compound & method & remark & average bond distance [angstrom] \\
\hline
a-La$_{0.83}$B$_{0.17}$ (density 2.249 g/cm³) & ML-r2SCAN+rVV10 & a learned potential made the glass & 2.996 \\
amorphous As36Ge64 & ML-r2SCAN+rVV10 & a learned potential made the glass & 2.488 \\
melt-quenched amorphous B$_{0.5}$Al$_{0.33}$Sr$_{0.17}$O$_{1.42}$ & ML-r2SCAN+rVV10 & a learned potential made the glass & 1.889 \\
amorphous S15Se85 & ML-r2SCAN+rVV10 & a learned potential made the glass & 2.321 \\